Estimates, from a fitted model

Columns: ML-estimated bulk modulus [GPa]; ML-estimated heat conductivity [W/mK]; ML-estimated Debye temperature Θ_D [K]
Hf2NiC (space group P63/mmc): 179 21.0 347
Cr1.782Sc0.198Se3: 66 2.07 287
CS: 4.15 7.1 137
Sn0.55Mn0.45O2: 214 17.1 589
LaNi2Ge (space group Pmmn): 91 11.4 246
PdSF6: 12.2 1.71 186
AlBMo0.6Pd0.4: 202 19.3 543
SmRhSi: 116 11.8 254
Al12Se: 73 47.1 425
Al0.14Co2.86O4: 220 9.9 548
As2CaSi (space group I-42d): 55 4.90 268
Na1.002Al1.024Ge0.0396Si1.9394O6: 136 6.0 768
EuPd2.43Ni0.57B0.32: 123 15.6 227
IrTaO4: 261 11.3 422
Hf3MnCoN7: 212 5.5 446
YbBe6: 101 32.8 632
Ti2.55Si0.45Al1.1C1.8: 158 26.6 735
V8C: 192 17.7 461
Zr0.4Cd0.6O2: 153 3.73 412
YbRh (space group Fm-3m): 118 36.9 207
Tb1.9La0.1S3: 85 1.48 295
Ti10Nb3Ge14: 141 14.0 453
Sc5O4: 154 16.1 606
RbI0.97F0.03: 11.6 1.56 110
ErZrI (space group C2/m): 41.8 3.30 188
GeTe3: 24.5 1.12 161
Li2As2O4: 33.7 3.17 340
Fe0.8Hf0.1F3.2: 21.9 2.95 310
CsNaY2Ge2O8: 79 2.13 383
Fe2RhO3: 164 10.0 407
BAs0.85V0.15O4 (space group I-4): 41.0 9.7 468
Ge0.1TeIn0.9: 32.3 0.72 167